Throughout this document, values are a machine-learned model's estimates of what the named functional would produce, not calculations or measurements. Some random noise has been added.

The value we adopt for the ML-r²SCAN best-site segregation energy of an interface between In (body-centred tetragonal) and Ge(110) containing a single P atom replacing Ge (remark: an idealized interface) is -1.2 eV.
ML-r²SCAN predicts the bulk-to-interface transfer energy (dopant energy at the best interface site minus that in the semiconductor) for an interstitial H atom at the boundary between Si(111) and a film of Mg (remark: an idealized interface) to be -1.1 eV.
Note that the ML-r²SCAN interfacial segregation energy (energy at the preferred interface site, taking the semiconductor interior as zero) for Be at a site normally held by Ge sitting between the Tl film and the Ge(111) surface (remark: an idealized interface) is -0.45 eV.
What does ML-r²SCAN give for the bulk-to-interface segregation energy of Se on a host lattice site at an interface site in the NbB (relaxed from COD 1511254)/Si(111) stack (remark: an idealized interface)? about -1.8 eV.
The predicted segregation energy (negative when the best interface site is more stable than a site inside the semiconductor) for PdGe on Si(111) with a single Pt interstitial at the interface (remark: an idealized interface), using ML-r²SCAN, is -1.28 eV.
Using ML-r²SCAN, we find that the solute segregation energy (energy with the dopant at its preferred interface site less that with it in the semiconductor) for Al at an interstitial site at the boundary between Ge(110) and a film of Os (hcp) (remark: an idealized interface) is -2.65 eV.
Based on ML-r²SCAN, the interface segregation energy (referenced to the dopant inside the semiconductor, negative if the best interface site attracts it) for the a-La2O3/Ge(100) heterointerface hosting an extra Ti atom between lattice sites (remark: an idealized interface; a learned potential made the glass) is estimated at -4.86 eV.
The short answer is that the ML-r²SCAN bulk-to-interface segregation energy for the C_Ge substitutional defect at the interface of NbGe2 on Ge(110) (remark: an idealized interface) is -0.37 eV.
Applied to one Sn atom in place of a host Si atom at the plane of contact between Eu (bcc) and Si(100) (remark: an idealized interface), ML-r²SCAN gives the segregation energy (best interface site versus semiconductor bulk, negative values favour pile-up) as -2.3 eV.
For a system consisting of interstitial Zn located at the SiGe(100)/Ti boundary (remark: an idealized interface), the ML-r²SCAN solute segregation energy (energy with the dopant at its preferred interface site less that with it in the semiconductor) is -2.23 eV.
In the case of the Hf interstitial at the interface between VSi2 and Si(110) (remark: an idealized interface), the best-site segregation energy from ML-r²SCAN is about -2.95 eV.
Here the dopant segregation energy (positive if the dopant prefers the semiconductor interior to every interface site) for an interstitial F atom at the Ti3Cu4/Si(100) interface (remark: an idealized interface) is given by ML-r²SCAN as -1.39 eV.
For Mg on a host lattice site at the junction of Ta and Si(110) (remark: an idealized interface), the ML-r²SCAN segregation energy (best interface site versus semiconductor bulk, negative values favour pile-up) is -2.4 eV.
What does ML-r²SCAN give for the interfacial segregation energy of the ScAg/SiGe(100) heterointerface hosting interstitial Li (remark: an idealized interface)? -0.98 eV.
